A fitted model's guesses for known or invented materials.

Crystal	Symmetry	Case	Method	Remark	Result
silicon oxide phosphate	R3̄, No. 148	O-site F (FO)	ML-r2SCAN with HSE06 band edges	further charges may be stable	donor level (0/+1) above E_v 4.92 eV
BaSb4Te7	P-3m1	Ba migration by the interstitial mechanism, charge: 2, path: the easiest	ML-r2SCAN+rVV10 on a learned potential's paths	-	diffusion barrier 0.88 eV
Bi2 S1 Te2	R3m, No. 160	-	ML-r2SCAN+rVV10	-	effective mass of holes 0.45 m0
Cmcm ScSi(010) on P63cm GdInO3(11-20)	-	-	ML-r2SCAN+rVV10 with HSE06 band edges	this method failed a lab check; 4f levels left out	electron barrier height 0.03 eV
cubic Al(111)/tetragonal BiOF(001) stack	-	-	ML-r2SCAN+rVV10	this method failed a lab check	separation work 0.62 J/m²
Hg1 Te2 Zn1	Pmn2₁, No. 31	Te on the Zn site (TeZn), in the growth that favours it most	ML-r2SCAN with HSE06 band edges	further charges may be stable	formation energy for E_F in the middle of the band gap 1.32 eV
Ga2 Pt3 Sr1	P6/mmm, No. 191	-	ML-r²SCAN	-	free-carrier plasma frequency 5.62 eV
AgMg(110) on Ta2Si(112) (CuAl2 structure)	-	-	ML-r2SCAN+rVV10	this method failed a lab check	ideal work of separation (W_sep) 2.53 J/m²
As1 Be1 Cs1	P6₃/mmc, No. 194	(0001) face	ML-r2SCAN+rVV10	-	ionization potential 1.21 eV
Mg3Ba2O2N2	R-3m	-	ML-HSE	-	ΔE_f -1.46 eV per atom
amorphous Ge-Na-Sb-As (22 at.% Na, 11 at.% Sb and 9 at.% As, balance Ge)	-	-	ML-r²SCAN	a learned potential made the glass	static dielectric constant 22.2
Sr₀.₅Pb₀.₅Hf₀.₇₅Ge₀.₂₅O₃/SrZr₀.₂₅Sn₀.₇₅O₃ interface, pseudomorphic on SrTiO₃(001)	-	-	an ML model of a dielectric-dependent hybrid + spin-orbit coupling	this method failed a lab check	ΔE_c (second layer relative to the first layer) 0.21 eV